Values estimated by a neural network for real and hypothetical materials:

Calculations on an In0.3125Ga0.6875As0.0625Sb0.9375/In0.75Ga0.25As0.3125P0.6875 heterostructure grown on InP(110) with ML-HSE06+SOC (remark: this method failed a lab check) yield an electron barrier from the first layer into the second of -0.33 eV.